Estimates for ideal, clean interfaces

Pt(110) grown on BaSi₂O₅(100) / estimated r²SCAN+rVV10 (remark: this method failed a lab check: work of separation) / work of separation (WoS) 0.72 J m⁻²
Fm-3m Co2MnSi(110) on I-4 Zr3Te(110) / estimated r²SCAN+rVV10 / work of separation (WoS) 3.85 J m⁻²
I4/mmm TiAl3(112) on P-31m CaSb2O6(10-12) / estimated r²SCAN+rVV10 (remark: this method failed a lab check: work of separation) / work of separation (WoS) 2.17 J m⁻²
V₃B₂(110) grown on Ta₃AlC₂(0001) / estimated r²SCAN+rVV10 / work of separation (WoS) 6 J m⁻²